These notes report only estimates from a machine-learned model of what the named methods would give, not calculations or measurements. Some random noise has been added.

According to ML-r2SCAN, the segregation energy (best interface site versus semiconductor bulk, negative values favour pile-up) for an extra Zr atom between lattice sites at the interface of SiGe(110) with an overlayer of ZrPt3 (remark: an idealized interface) equals about -2.18 eV.
Q: What is the ML-r2SCAN separation energy per unit area (after relaxation, impurity kept on the side that minimizes the energy) for a film of TiN(001) on ZrO2(100) (polar orthorhombic hafnia structure) with 9.3e14 atoms/cm² of S at the interface (remark: not checked against measurements)? A: 0.02 J/m².
Within ML-HSE06, the binding energy (drop in energy from two distant neutral defects to one neutral pair) for a single Sr atom replacing Ga with substitutional Au on the Ga site as its nearest neighbour in In0.5Ga0.5As, with In and Ga in alternate (001) planes (the real alloy is mostly random) comes to 0.6 eV.
This section concerns one Mo atom in place of a host Sc atom and Co at an interstitial site on neighbouring sites in Sc2O3, whose binding energy (cost of moving the two defects far apart, all species neutral) in ML-HSE06 is about 1.5 eV.
Evaluating the attachment energy (one extra neutral interstitial joining a neutral cluster, positive if bound) for a vacancy with one S on neighbouring lattice sites in Ge with the Pt_i defect attached with ML-HSE06 gives 3.8 eV.
Going by ML-r2SCAN+rVV10, the relaxed separation energy per unit area for an interface holding 1.1e15 atoms/cm² of O between Nb(110) and GaN(10-10) (wurtzite structure) (remark: this method failed its lab check) should be about 1.4 J/m².
Checked the ML-r2SCAN bulk-to-interface segregation energy for Pt5Ga3 on Si(001) with the Cl interstitial at the interface (remark: an idealized interface) and got about -3.0 eV.
Applied to the Bi(0001)/Fe2P-type Pd2Si(0001) junction incorporating N at 9.7 atoms per nm² (remark: this method has passed no lab check, and failed one on pairs that react), ML-r2SCAN+rVV10 gives the relaxed film-substrate work of separation as about 0.4 J/m2.
